Surrogate-model predictions

| compound | functional | remark | work of separation [J/m²] |
|---|---|---|---|
| Fm-3m Pd(100)/P4/mbm V3B2(110) stack | ML-r²SCAN+rVV10 | - | 5.2 |
| P63/mmc AuSn(10-10)/P-3m1 NiTe2(0001) stack | ML-r²SCAN+rVV10 | - | 0.7 |
| P4/nmm Bi2OS2(001)/Fd-3m MgSc2S4(100) stack | ML-r²SCAN+rVV10 | - | 0.6 |
| Pnma SrCaSi(100)/P42/mnm CoF2(100) stack | ML-r²SCAN+rVV10 | - | 1.6 |
| P63/mmc CuS(0001)/P4/nmm BiOCl(001) stack | ML-r²SCAN+rVV10 | this method failed a lab check: work of separation | 0.4 |
| Im-3m Cr(100)/P6/mmm NdGa2(10-12) stack | ML-r²SCAN+rVV10 | - | 2.8 |
| Cmcm Zr3AlN(010)/Pnma SrNbO3(100) stack | ML-r²SCAN+rVV10 | - | 2.6 |
| Pm-3m SrTiO3(100)/P4/nmm LiOH(001) stack | ML-r²SCAN+rVV10 | - | 0.7 |